Surrogate-model predictions for materials that may not exist (not calculations)

We ran ML-r2SCAN+rVV10 on TiAuIn [P63/mmc] (remark: probably metallic, and in good metals electrons carry most of the heat) and found that its minimal lattice thermal conductivity (k_min) is 0.64 W m-1 K-1.
We ran ML-r2SCAN on Ba2Al2Ag3 [C2/m] (remark: probably metallic, and in good metals electrons carry most of the heat) and found that its minimal lattice thermal conductivity (k_min) is 0.40 W m-1 K-1.
We ran ML-r2SCAN+rVV10 on monoclinic Na₅LaTe₆ [C2/m] and found that its minimal lattice thermal conductivity (k_min) is 0.38 W m-1 K-1.
When orthorhombic LiVP [Pnma] is calculated with ML-r2SCAN (remark: probably metallic, and in good metals electrons carry most of the heat), the minimal lattice thermal conductivity (k_min) is 1.4 W m-1 K-1.
When orthorhombic LaNb₃GaCu₂P₂ [Fmm2] is calculated with ML-r2SCAN (remark: probably metallic, and in good metals electrons carry most of the heat), the minimal lattice thermal conductivity (k_min) is 1.0 W m-1 K-1.
When orthorhombic VRhIrAl [Pmmm] is calculated with ML-r2SCAN (remark: probably metallic, and in good metals electrons carry most of the heat), the minimal lattice thermal conductivity (k_min) is 1.2 W m-1 K-1.
We ran ML-r2SCAN on tetragonal PSbO₄ [I4̄] and found that its minimal lattice thermal conductivity (k_min) is 0.73 W m-1 K-1.
When orthorhombic CaCuNi₁₄O₁₆ [Pmmm] is calculated with ML-r2SCAN, the minimal lattice thermal conductivity (k_min) is 1.9 W m-1 K-1.
When hexagonal Y₂In₃Ge [P6mm] is calculated with ML-r2SCAN (remark: probably metallic, and in good metals electrons carry most of the heat), the minimal lattice thermal conductivity (k_min) is 0.53 W m-1 K-1.
When monoclinic Ca₂LaSbO₆ [P2₁/c] is calculated with ML-r2SCAN, the minimal lattice thermal conductivity (k_min) is 1.3 W m-1 K-1.
When Ba8MnSb6 [R-3] is calculated with ML-r2SCAN+rVV10, the minimal lattice thermal conductivity (k_min) is 0.30 W m-1 K-1.
When orthorhombic ScPd₈Al₂ [Immm] is calculated with ML-r2SCAN (remark: probably metallic, and in good metals electrons carry most of the heat), the minimal lattice thermal conductivity (k_min) is 0.9 W m-1 K-1.
We ran ML-r2SCAN on SrLaSc4Co4 [R3m] (remark: probably metallic, and in good metals electrons carry most of the heat) and found that its minimal lattice thermal conductivity (k_min) is 0.56 W m-1 K-1.
We ran ML-r2SCAN on monoclinic Zr₃Mo₃Zn₂ [C2/m] (remark: probably metallic, and in good metals electrons carry most of the heat) and found that its minimal lattice thermal conductivity (k_min) is 0.8 W m-1 K-1.
We ran ML-r2SCAN on monoclinic Li₅NbO₅ [C2/c] and found that its minimal lattice thermal conductivity (k_min) is 1.8 W m-1 K-1.
We ran ML-r2SCAN on trigonal Fe₂Ba [P3̄m1] (remark: probably metallic, and in good metals electrons carry most of the heat) and found that its minimal lattice thermal conductivity (k_min) is 0.37 W m-1 K-1.
When monoclinic Lu₅S₂ [C2/c] is calculated with ML-r2SCAN (remark: probably metallic, and in good metals electrons carry most of the heat), the minimal lattice thermal conductivity (k_min) is 0.48 W m-1 K-1.
We ran ML-r2SCAN on orthorhombic SnZrFe₃ [Cmcm] (remark: probably metallic, and in good metals electrons carry most of the heat) and found that its minimal lattice thermal conductivity (k_min) is 0.8 W m-1 K-1.
When orthorhombic Al₈V₁₂Fe₃Au [Fddd] is calculated with ML-r2SCAN (remark: probably metallic, and in good metals electrons carry most of the heat), the minimal lattice thermal conductivity (k_min) is 1.3 W m-1 K-1.
We ran ML-r2SCAN on hexagonal MgPd₄In [P6̄m2] (remark: probably metallic, and in good metals electrons carry most of the heat) and found that its minimal lattice thermal conductivity (k_min) is 0.72 W m-1 K-1.
We ran ML-r2SCAN on rhombohedral Zr₂In₆Ag₁₅Mo [R3̄m] (remark: probably metallic, and in good metals electrons carry most of the heat) and found that its minimal lattice thermal conductivity (k_min) is 0.57 W m-1 K-1.
We ran ML-r2SCAN+U on monoclinic La₅Ni₃Fe₃O₁₈ [Cm] (remark: probably metallic, and in good metals electrons carry most of the heat) and found that its minimal lattice thermal conductivity (k_min) is 1.5 W m-1 K-1.
We ran ML-r2SCAN on rhombohedral Ca₇Co₁₀Re₇Rh₇W [R3] (remark: probably metallic, and in good metals electrons carry most of the heat) and found that its minimal lattice thermal conductivity (k_min) is 0.79 W m-1 K-1.
When trigonal BaTaTiN₆ [P3̄1c] is calculated with ML-r2SCAN (remark: probably metallic, and in good metals electrons carry most of the heat), the minimal lattice thermal conductivity (k_min) is 1.0 W m-1 K-1.
We ran ML-r2SCAN on orthorhombic Ti₂AuPdGa₄ [Amm2] (remark: probably metallic, and in good metals electrons carry most of the heat) and found that its minimal lattice thermal conductivity (k_min) is 0.8 W m-1 K-1.
When orthorhombic Ho₃AlO₆ [Cmc2₁] is calculated with ML-r2SCAN, the minimal lattice thermal conductivity (k_min) is 1.2 W m-1 K-1.
We ran ML-r2SCAN on tetragonal ScGaY₂O₈ [I4̄m2] and found that its minimal lattice thermal conductivity (k_min) is 1.5 W m-1 K-1.
We ran ML-r2SCAN+rVV10 on orthorhombic W₂MoTe₆ [Cmcm] and found that its minimal lattice thermal conductivity (k_min) is 0.42 W m-1 K-1.
When orthorhombic Mn₃Ga₅ [Cmmm] is calculated with ML-r2SCAN (remark: probably metallic, and in good metals electrons carry most of the heat), the minimal lattice thermal conductivity (k_min) is 1.0 W m-1 K-1.
When CAl3Ni4O12 [Im-3] is calculated with ML-r2SCAN+U (remark: probably metallic, and in good metals electrons carry most of the heat), the minimal lattice thermal conductivity (k_min) is 2.4 W m-1 K-1.
When orthorhombic LaAg₇Zn₅ [Imm2] is calculated with ML-r2SCAN (remark: probably metallic, and in good metals electrons carry most of the heat), the minimal lattice thermal conductivity (k_min) is 0.59 W m-1 K-1.
When Hf3Co2Pt [P4/mmm] is calculated with ML-r2SCAN (remark: probably metallic, and in good metals electrons carry most of the heat), the minimal lattice thermal conductivity (k_min) is 0.72 W m-1 K-1.